Properties predicted by machine learning for possibly hypothetical materials

## AlxGa1−xP (x = 0.25)/In0.0625Al0.375Ga0.5625As0.1875P0.8125 heterojunction (substrate: GaAs(110))
ML-HSE06 + SOC results
remark: this method failed a lab check
conduction band step from the first layer to the second layer: 0.08 eV

## Bi (0001) [R-3m] contact on CdCN2 (01-12) [R-3m]
ML-r2SCAN+rVV10 with HSE06 band edges results
remark: this method failed a lab check
n-type Schottky barrier height: 2.24 eV

## ordered In0.5Ga0.5Sb2 [Pc], antimony self-interstitial
ML-r2SCAN+rVV10 with HSE06 band edges results
remark: further charges may be stable
trap level E_t − E_v (+/0): 0.37 eV

## Ba2MgWO6 (111) [Fm-3m]/TiN (100) [Fm-3m] interface
ML-r2SCAN+rVV10 results
remark: this method failed a lab check
work of separation: 1.09 J/m2

## C13H9Ru2O3ReS [P-1]
ML-r2SCAN+rVV10 results
m_e*: 8.8 m_e

## K4TiPdCl10F2 [Cc]
ML-hybrid DFT (HSE06) results
estimated band-gap energy: 2.31 eV

## diamond (110) contacted by EuSi2
ML-DFT (r2SCAN) results
interface energy: 3.80 J/m2

## AlN (10-10) contacted by ScGa3
ML-DFT (r2SCAN) results
interface energy: 1.51 J/m2